# Predictions of a model fitted to DFT for real and hypothetical materials (not first-principles results)

Q: What does ML-r2SCAN with HSE06 band edges give for the Fe3Si/InGaP2(110) metal-semiconductor junction (remark: this method failed a lab check)?
A: The n-type barrier height is 0.68 eV.

Q: What does an ML model of a dielectric-dependent hybrid + SOC give for the β-AlGaO3/β-Ga2O3 heterojunction on a (010) β-Al1.5In0.25Ga0.25O3 substrate (remark: this method failed a lab check)?
A: The electron barrier from β-AlGaO3 into β-Ga2O3 is -1.14 eV.

Task: estimate the ML-DFT-r2SCAN result for ZrMoAl6 (P4/mmm).
Answer: bulk elastic modulus 127 GPa

Task: estimate the ML-DFT-r2SCAN result for MgW4Pt5 (P4/mmm).
Answer: formation enthalpy -0.40 eV/atom